Surrogate-model predictions

Crystal & Space group & System & Theory & Migration barrier [eV] \\
\hline
GeO2 & P3121 & As migration by the interstitial mechanism, α-quartz, charge +1 & ML-estimated HSE06 hybrid DFT & 0.98 \\
3C-silicon carbide & F$\bar{4}$3m & Fe interstitial migration, 1+ charge state & ML-estimated r2SCAN meta-GGA & 2.52 \\